# ML estimates for materials that may not exist (not simulated directly)

When the rhombohedral Sc$_{4}$Pt$_{3}$Zn(11$\bar{2}$0) surface (R$\bar{3}$m, No. 166) is calculated with ML-DFT-r2SCAN, the specific surface energy is 1.3 J/m^2.
When amorphous Ge$_{0.57}$Al$_{0.43}$O$_{1.53}$N$_{0.17}$ is calculated with ML-r2SCAN+rVV10 (remark: a learned potential made the glass), the energy of formation from the elements is -2.1 eV/atom.
We ran ML-r2SCAN+rVV10 on orthorhombic C$_{11}$H$_{20}$PAu (P2$_{1}$2$_{1}$2$_{1}$, No. 19) and found that its hole effective mass is 6 m_0.
When monoclinic Cd$_{5}$Te$_{4}$ (C2/m, No. 12) is calculated with ML-DFT-r2SCAN, the mean linear CTE at 300 K is 14 ppm/K.
When the cubic zirconium dioxide(111) surface (Fm$\bar{3}$m, No. 225) (from the bulk band edges) is calculated with ML-DFT-r2SCAN, the VBM depth below vacuum is 7.2 eV.
When Ti$_{2}$Ga on a β-Ga$_{2}$O$_{3}$(100) substrate is calculated with ML-r2SCAN with HSE06 band edges (remark: this method failed a lab check), the Schottky barrier Φ$_{n}$ is 0.1 eV.
When Zr20PdBi11 (Amm2) is calculated with ML-DFT-r2SCAN, the formation enthalpy is -0.4 eV/atom.
We ran ML-DFT-r2SCAN on VZn$_{3}$ on an AlP(110) substrate and found that its γ$_{int}$ is 1.1 J/m^2.
When the monoclinic K$_{2}$Co$_{2}$PdO$_{6}$(20$\bar{3}$) surface (C2/m, No. 12) is calculated with ML-r2SCAN+U, the VBM depth below vacuum is 3.8 eV.
We ran ML-r2SCAN+D4 on orthorhombic Nd$_{3}$N$_{2}$SeBr (Pnma, No. 62) and found that its shear modulus of elasticity is 27 GPa.
We ran ML-r2SCAN+U and HSE06 on monoclinic K$_{4}$Fe$_{2}$O$_{5}$ (P2$_{1}$/c, No. 14) and found that its electronic contribution to the dielectric constant is 3.0.
We ran ML-r2SCAN+rVV10 with HSE06 band edges on a film of NdPO$_{4}$(001) on Si(100) (remark: 4f levels left out) and found that its valence band offset E$_{v}$(NdPO$_{4}$) − E$_{v}$(Si) is -4.3 eV.
When NaCl(100) with an AlGaAs$_{2}$(112) [zincblende (110)] overlayer, coincidence cell 2 is calculated with ML-r2SCAN+rVV10 (remark: this method failed a lab check), the work of separation per unit area is 0.2 J/m^2.
When monoclinic Ca$_{2}$LaTm$_{4}$ScSe$_{8}$ (C2/m, No. 12) is calculated with ML-DFT-r2SCAN, the plasma energy ħω_p is 4.5 eV.
When the (310) surface of Ca2(C2)(CN2) (C2/m) is calculated with ML-DFT-r2SCAN, the specific surface energy is 0.4 J/m^2.
We ran ML-r2SCAN+rVV10 on the Ta(110)/LiYF$_{4}$(112) interface (remark: this method failed a lab check) and found that its interface separation energy is 0.8 J/m^2.
When Bi vacancy in BiZr31O64 (Cm) is calculated with ML-DD-RSH-CAM (remark: further charges may be stable), the trap level E$_{t}$ − E$_{v}$ (+1/0) is 1.5 eV.
When amorphous La$_{2}$O$_{3}$–TeO$_{2}$–MgO (24.2 mol% La$_{2}$O$_{3}$, 44.7 mol% TeO$_{2}$, 31.1 mol% MgO) is calculated with an ML model of a learned potential, the ρ is 5.1 g cm⁻³.
We ran ML-RPBE on the (001) surface of ErMnFe21O26 (C2/c) and found that its adsorption energy of atomic chlorine at the GGA-RPBE level is -1.3 eV.
When antimony dissolved at low concentration in hexagonal ruthenium metal (P6$_{3}$/mmc, No. 194) is calculated with ML-DFT-r2SCAN, the heat of solution with respect to the pure elemental solute is 1.0 eV.
When amorphous Si$_{0.57}$Al$_{0.43}$O$_{0.77}$N$_{0.68}$ is calculated with ML-r2SCAN with HSE06's shift (remark: a learned potential made the glass; this method failed a lab check), the predicted optical band gap E$_{g}$ from the Tauc plot is 5.1 eV.
We ran ML-DFT-r2SCAN on HfW on amorphous ZrO2 (remark: a learned potential made the glass; this method failed a lab check) and found that its eWF is 3.7 eV.
We ran ML-DFT-HSE06 on O-site F (FO) in monoclinic calcium metaphosphate (Cc, No. 9) (remark: further charges may be stable) and found that its trap level E$_{t}$ − E$_{v}$ (0/-1) is 4.5 eV.
When InAs0.125P0.875/GaAs on GaAs0.5625Sb0.4375(001) is calculated with ML-HSE06 with spin–orbit coupling (remark: this method failed a lab check), the conduction band offset E$_{c}$(GaAs) − E$_{c}$(InAs$_{0.125}$P$_{0.875}$) is 0.0 eV.